Within ML-r²SCAN+rVV10, HfZrU6Sb10 [R-3m] is found to have a free-carrier plasma frequency of 2.4 eV.